Estimates, from a fitted model

# ML-estimated highest phonon frequency [cm^-1]; ML-estimated average volume per atom [Å³ per atom]
YGaSeO₆: 795 11.55
La₂Mg₂GeMoO₁₀: 894 12.92
Nd6MnN2O16: 1098 13.55
LiNb2Hg: 374 17.24
YbCuTe₆P₂ (P2/c): 388 29.2
antimony pentafluoride: 745 15.06
Na3Ru2Br9: 258 28.3
Mg2Co3H29N7Br7O7: 3029 11.49
SrZr(GeO3)3: 911 14.39
Na₂NiW₂O₈: 919 11.92
Cd₂P₀.₂Re₁.₈O₇: 820 12.55
Sb₂ZnSe₄: 240 26.4
Co₂.₇Ti₀.₃O₄: 707 9.50
CsRb2VF6: 513 19.07
In₄Ge₃Se₉F₆ (Cmcm): 454 23.4
Cr₉O₂: 479 11.45
Yb₀.₀₈Co₁.₉₂O₃: 681 9.09
NiYb2InGe2: 251 19.84
Ag₉Sb₇Te₁₈: 149 28.1
In₃AsP₂: 320 26.2
Ca₂Si₃Te (Fddd): 412 24.3
Fe(ClO₃)₃ (P6₃): 1170 14.65
Ru0.96V0.04S1.96: 459 14.70
BaSnS₃: 342 24.7
CeNaS9Se2Y6: 348 24.2
Sr₂IrS₄: 385 22.7
CeOsGe: 251 20.6
ErFe2PC (Cmcm): 722 12.84
NaCrSn2S6: 380 21.6
Ca3Ge13Rh4: 268 18.73
Sr3Mn3Si2O13: 898 12.04
perovskite ErScO₃: 663 12.13